Machine-learning estimates for possibly hypothetical materials:

We ran ML-r²SCAN on the (210) surface of ZrSc2HgS4 in F-43m and found that its electron work function is 3.8 eV. When AgMn2O4 in R-3m is calculated with ML-r²SCAN, the shear modulus is 34 GPa. When AlGaS4Sr in P4/nbm is calculated with ML-r2SCAN and r2SCAN+rVV10, the optical permittivity ε_opt is 4.5. When amorphous Si41Y39B13Al7 oxide is calculated with ML-r2SCAN with HSE06's shift (remark: a learned potential made the glass; this method failed a lab check), the estimated Tauc gap is 6.4 eV.